Source of all values: a machine-learned model estimating the named method's output, not calculations or measurements. Some random noise has been added.

For a system consisting of a substitutional N dopant next to Zn at an interstitial site in diamond cubic Si (Fd-3m), the surrogate HSE06 binding energy (positive if they attract) (between neutral defects) is 2.7 eV.
For Ni on Ge's site next to Pt on Ge's site in zinc-blende SiGe (F-43m, an ordered alloy), the binding energy Eb (neutral pair from neutral constituents, positive if bound) at the surrogate HSE06 level of theory is 0.1 eV.
As for an extra Ti atom between lattice sites at the boundary between Si(110) and a film of Mo (remark: an idealized interface), the segregation energy with surrogate r2SCAN comes out at -2.59 eV.
Within surrogate r2SCAN, the dopant segregation energy for a single As atom replacing Si at the junction of Y$_{3}$Ge$_{5}$ (AlB2 type with ordered vacancies) and Si(111) (remark: an idealized interface) comes to -0.33 eV.
For Bi on Si's site next to interstitial Ag in zinc-blende SiGe (F-43m, an ordered alloy), the surrogate HSE06 binding energy (isolated defects minus complex) for neutral defects is about 0.43 eV.
